Estimates for ideal, clean interfaces

formula; theory; remark; result
Sn (100)/NbN (110) (rock salt type) interface; surrogate r2SCAN+rVV10; this method has passed no lab check, and failed one on pairs that react; ideal work of separation (W_sep) 2.3 J/m2
NiAs-type RhTe (10-10) deposited on orthorhombic GeS (100); surrogate r2SCAN+rVV10; this method failed a lab check: work of separation; separation work 0.3 J/m2
rhombohedral NiS (11-20) deposited on fluorite-type NiSi2 (110); surrogate r2SCAN+rVV10; -; separation work 1.9 J/m2
F-43m TiCoSb(110) on Cmc21 BaZnF4(010); surrogate r2SCAN+rVV10; -; separation work 0.8 J/m2
fcc Rh (110) deposited on tetragonal BaNb4O6 (001); surrogate r2SCAN+rVV10; -; separation work 2.1 J/m2
hexagonal YCu5 (11-21) deposited on orthorhombic PtO2 (100); surrogate r2SCAN+rVV10; this method failed a lab check: work of separation; separation work 4.2 J/m2
α-Ga (001) deposited on hexagonal Cr2AlC (0001); surrogate r2SCAN+rVV10; -; separation work 3.9 J/m2
fluorite-type NiSi2 (110) deposited on bcc Cr (110); surrogate r2SCAN+rVV10; -; separation work 3.7 J/m2